Estimates, from a fitted model

ML-estimated longitudinal wave velocity [km·s⁻¹]:
Sn$_2$FeAs$_4$Zn is 4.2
AlI$_2$H is 2.4
Gd2S5 is 4.6
Li$_{0.23}$Ca$_{0.09}$Ga$_{1.77}$Si$_{2.91}$O$_8$ is 6.8
AlW$_2$ is 5.4
GdWFe is 3.9
Zr$_3$SiC$_2$ is 7.5